Approximate values from a learned model for real and hypothetical materials (not simulated directly)

When tetragonal TaTiTmO$_6$ in P4$_2$nm, #102 is calculated with ML-r²SCAN, the hydrostatic bulk modulus is 210 GPa.
We ran ML-r²SCAN on monoclinic RhPt$_3$Fe$_5$Sr$_{15}$O$_{33}$ in P2$_1$/m, #11 and found that its magnetisation is 0.164 T.
We ran ML-r²SCAN on orthorhombic CuCoZr$_2$ in Amm2, #38 and found that its elastic constant (C12) is 113 GPa.
We ran ML-r²SCAN+U on tetragonal TiMn$_2$O$_6$ in P4$_2$/mnm, #136 and found that its largest spin moment within a sphere is 2.57 μB.
We ran ML-r²SCAN with spin–orbit coupling on monoclinic MgCa$_3$K$_2$Ge$_2$N$_6$ in C2/m, #12 and found that its valence spin splitting is 0.00 meV.
When orthorhombic SnRu$_3$Hf$_3$Si$_2$ in Pmc2$_1$, #26 is calculated with ML-r²SCAN, the highest plasma frequency is 4.01 eV.
When K3MoN3 in Cmcm is calculated with ML-r²SCAN with spin–orbit coupling, the conduction spin splitting coefficient α is 0.0000 eV Å.
When tetragonal Mg$_2$Zr$_5$Sb in I4/mcm, #140 is calculated with ML-r²SCAN, the interband ε2 (0.75 eV) is 47.4.